Machine-learning estimates, not calculations

According to ML-predicted HSE06, I on O's site next to N on O's site in cubic Sc2O3 (space group Ia-3) (remark: shallow levels aren't counted) has a charge transition level (+5/+4) below the conduction band minimum of 4.67 eV.